# Approximate values from a learned model for real and hypothetical materials (not calculations)

Cs3Ca2PaO6 (C2/m), (112) surface | ML-r2SCAN | surface energy σ: 0.4 J m-2